Compound	Space group	Functional	Resistivity at 300 K [μΩ cm]
Au1 C2 Nb3	P6_3/m, No. 176	ML-DFT (r2SCAN)	59